Crystal, Functional, Remark, Electron barrier [eV]
LaSi on ZnO (0001), ML-r2SCAN with HSE06 band edges, this method failed a lab check, -0.6